Estimates for ideal, clean interfaces

* Ir (110) on CaI₂ (0001): surrogate r²SCAN+rVV10 (remark: this method failed a lab check: work of separation) separation work 0.6 J m⁻²
* TbHg (100) on Ba₃TiS₅ (001): surrogate r²SCAN+rVV10 (remark: this method failed a lab check: work of separation) separation work 1.4 J m⁻²
* Bi₂Ir₂O₇ (110) on hexagonal YSi₂ (10-10): surrogate r²SCAN+rVV10 separation work 3.1 J m⁻²
* Al (100) on CoGe (001): surrogate r²SCAN+rVV10 separation work 3.6 J m⁻²